Co$_2$TaN$_3$ [Cmc2$_1$, No. 36] / ML-DFT (r2SCAN) / polaron effective mass m*$_p$ (electron): 1.29 m_e
Li$_4$SnGeSe$_6$ [P1, No. 1] / ML-DFT (r2SCAN) / polaron effective mass m*$_p$ (electron): 1.07 m_e
TcSeS [P$\bar{3}$m1, No. 164] / ML-r2SCAN+rVV10 and r2SCAN / polaron effective mass m*$_p$ (electron): 0.83 m_e
BaLuHO$_2$ [P3$_1$, No. 144] / ML-DFT (r2SCAN) / polaron effective mass m*$_p$ (electron): 4.2 m_e
Sr$_4$SnTe$_5$ [R$\bar{3}$m, No. 166] / ML-r2SCAN+rVV10 and r2SCAN / polaron effective mass m*$_p$ (electron): 0.48 m_e
LiAuS$_2$ [R$\bar{3}$m, No. 166] / ML-DFT (r2SCAN) / polaron effective mass m*$_p$ (electron): 0.57 m_e
NaLiZn$_2$O$_3$ [P4$_2$/mnm, No. 136] / ML-DFT (r2SCAN) / polaron effective mass m*$_p$ (electron): 0.47 m_e
MgIn$_2$SiN$_4$ [P4$_2$/nnm, No. 134] / ML-DFT (r2SCAN) / polaron effective mass m*$_p$ (electron): 0.229 m_e
Mn$_2$HfO$_6$ [C2/m, No. 12] / ML-r2SCAN+rVV10 and r2SCAN / polaron effective mass m*$_p$ (electron): 1.88 m_e
PtGeSe$_3$ [C2/m, No. 12] / ML-r2SCAN+rVV10 and r2SCAN / polaron effective mass m*$_p$ (electron): 0.303 m_e
KSnF$_3$ [P2$_1$3, No. 198] / ML-DFT (r2SCAN) / polaron effective mass m*$_p$ (electron): 5.5 m_e
Dy$_2$PdGeO$_6$ [P2$_1$/m, No. 11] / ML-DFT (r2SCAN) / polaron effective mass m*$_p$ (electron): 3.46 m_e